# Approximate values from a learned model for possibly hypothetical materials (not simulated directly)

We ran ML-r2SCAN+rVV10 with HSE06 band edges on TbMg(110) (Pm-3m)/AlN(11-20) (P6₃mc), coincidence cell 2 (remark: this method failed a lab check; 4f levels left out) and found that its electron barrier is 2.5 eV.

When TiSe(10-10) (P6₃/mmc)/MgF₂(101) (P4₂/mnm), coincidence cell 2 is calculated with ML-r2SCAN+rVV10 with HSE06 band edges (remark: this method failed a lab check), the electron barrier is 2.6 eV.

We ran ML-r2SCAN+rVV10 with HSE06 band edges on Cmcm TiSi2(021) on Pnma Ca2Si(001) (remark: this method failed a lab check) and found that its electron barrier is 0.4 eV.

When Fm-3m Co(111) on Pm-3m SrZrO3(110), fit 3 is calculated with ML-r2SCAN+rVV10 with HSE06 band edges (remark: this method failed a lab check), the electron barrier is 1.2 eV.

We ran ML-r2SCAN+rVV10 with HSE06 band edges on Co(10-11) (P6₃/mmc)/AlP(100) (F-43m) (remark: this method failed a lab check) and found that its electron barrier is 1.1 eV.

When ScSi(010) (Cmcm)/NbFeSb(110) (F-43m), coincidence cell 2 is calculated with ML-r2SCAN+rVV10 with HSE06 band edges (remark: this method failed a lab check), the electron barrier is 0.7 eV.

We ran ML-r2SCAN+rVV10 with HSE06 band edges on ScPd₃(100) (Pm-3m)/RbH(100) (Fm-3m) (remark: this method failed a lab check) and found that its electron barrier is 0.4 eV.

We ran ML-r2SCAN+rVV10 with HSE06 band edges on Pt(110) (Fm-3m)/NaCl(100) (Fm-3m) (remark: this method failed a lab check) and found that its electron barrier is 2.8 eV.

We ran ML-r2SCAN+rVV10 with HSE06 band edges on Cmcm NiB(110) on Fm-3m MgO(100) (remark: this method failed a lab check) and found that its electron barrier is 3.3 eV.

When CoSi(100) (P2₁3)/ZnSnP₂(110) (I-42d) is calculated with ML-r2SCAN+rVV10 with HSE06 band edges (remark: this method failed a lab check), the electron barrier is 0.9 eV.

When NiSb(10-11) (P6₃/mmc)/ZnSb(001) (Pbca) is calculated with ML-r2SCAN+rVV10 with HSE06 band edges (remark: this method failed a lab check), the electron barrier is 0.6 eV.

When Pm-3m YMg(100) on P63/mmc LaSeF(10-10) is calculated with ML-r2SCAN+rVV10 with HSE06 band edges (remark: this method failed a lab check), the electron barrier is 0.0 eV.